Predictions of a model fitted to DFT for known or invented materials (not calculations).

Crystal, Symmetry, System, Theory, Remark, ΔHf (EF = E_VBM + Eg/2) [eV]
AgCrTiS4, P2/m, "F_{S}, in the growth that favours it most", ML-r²SCAN+rVV10 with HSE06 band edges, further charges may be stable, 0.71
CuBSeS, Cc, "As_{Se}, in the growth that favours it most", ML-r²SCAN with HSE06 band edges, further charges may be stable, 0.43